{"formula": "Rb2Mg3Zr4MnO13", "sg": "Cm", "xc": "ML-r2SCAN meta-GGA", "m_h [m₀]": 29}
{"formula": "erbium cobalt silicide ErCo₃Si₂", "sg": "C2/m, no. 12", "xc": "ML-r2SCAN meta-GGA", "remark": "4f levels left out", "predicted VBM–CBM gap [eV]": 0.0}